# Values estimated by a neural network for possibly hypothetical materials

When Cu3Au(111) on Ga2O3(0001) (corundum structure) is calculated with ML-r²SCAN+rVV10 with HSE06 band edges, the barrier height ΦBn is 1.96 eV.
When CaCu4Rh2 (P4_2/mnm, tetragonal) is calculated with ML-r2SCAN, the shear modulus is 44.8 GPa.
We ran ML-r2SCAN on As5Ni3STe (P2/m, monoclinic) and found that its Drude plasma frequency is 3.49 eV.
We ran ML-r2SCAN on a neutral O vacancy in K2Cr2HAsO10 (P32) (O-rich) and found that its ΔEf is 0.79 eV.
We ran ML-r2SCAN on Ca2HfTiBi4O12 (R3) and found that its me* is 1.48 m0.
We ran ML-r2SCAN on amorphous HfBOx (Hf:B = 73:27) (remark: a learned potential made the glass) and found that its low-frequency dielectric constant is 15.0.
We ran ML-r²SCAN+rVV10 on amorphous aluminum indium gallium oxide (Al0.75In0.14Ga0.11O1.5) (remark: a learned potential made the glass) and found that its formation energy E_f is -2.86 eV per atom.
We ran ML-r2SCAN on the (101) surface plane of CaCu2O2 (I4_1/amd, tetragonal) and found that its surface energy is 0.94 J/m^2.
When amorphous Ga–In–Te–S (18 at.% Ga, 14 at.% In, 46 at.% Te and 22 at.% S) is calculated with ML-r²SCAN+rVV10 (remark: a learned potential made the glass), the formation energy E_f is -0.35 eV per atom.
When V in Ru at 700 K is calculated with ML-r2SCAN, the Gibbs energy of GB segregation is -0.18 eV.
We ran ML-r²SCAN+D4 on the (101) surface of Ti3Hg4S9 (I4/m) and found that its surface energy is 0.37 J/m^2.
When the (0001) surface plane of Be2CaN2 (P-3m1, trigonal) is calculated with ML-r2SCAN, the surface energy is 1.11 J/m^2.
We ran ML-r2SCAN on Cd2MgSe3 (Imm2) and found that its incompressibility is 51.2 GPa.
When the (101) surface plane of Au2Y (I4/mmm, tetragonal) is calculated with ML-r2SCAN, the electron work function is 4.52 eV.
When Hg2S4Si (Pnma, orthorhombic) is calculated with ML-r2SCAN (remark: without LO-TO splitting), the maximum zone-center phonon frequency (no LO-TO splitting) is 546 cm^-1.
When Y2Sb3Sr (Fmmm) is calculated with ML-r2SCAN, the Drude plasma frequency is 2.69 eV.